Estimates for ideal, clean interfaces

1. Fd-3m Fe3O4(100) on Pm-3m NbO(100): estimated r2SCAN+rVV10 work of separation 3.71 J m⁻²